Estimated by a model fitted to DFT

A hydrogen–rhenium defect pair ($\mathrm{H_{i}}$–$\mathrm{Re_{Hf}}$) in baddeleyite-type HfO$_{2}$ was studied in surrogate HSE06 hybrid DFT, where its association energy (isolated defects minus complex) for neutral defects equals 1.87 eV.